Predictions of a model fitted to DFT for possibly hypothetical materials (not simulated directly).

Q: What does ML-r²SCAN give for ZnMg₃Y₄ (P4/mmm)?
A: The density is 3.89 g/cm³.

Task: estimate the ML-r2SCAN+rVV10 result for Cs3CdBr5 (I4/mcm).
Answer: distance to the next valence band 0.001 eV

Q: What does ML-r2SCAN shifted to the HSE06 gap give for AuAg₇Si₂O₈ (P3̄)?
A: The Abbe number is 10.9.

Q: What does ML-r²SCAN give for Nb₆Fe₃Si₂Mo₅Ir₉ (P3m1)?
A: The magnon bandwidth is 143 meV.